triclinic LaVAg4Mo2O12 in P-1, No. 2 | ML-HSE06 | ε_inf 4.24
tetragonal Ba3Sc2O5Se in P4/mmm, No. 123, V_O^0, O-rich | ML-r2SCAN+U | E_f 6.63 eV